Rough figures, taken from calculations and perturbed at random

Q: What does approximate HSE06 give for Nb on Hf's site next to interstitial N in monoclinic HfO2 in P21/c (remark: Nb_Hf–N_i can rearrange into a lower defect; N_i can rearrange into a lower defect)?
A: The binding energy (positive if they attract) (Fermi level at mid-gap) is 0.88 eV.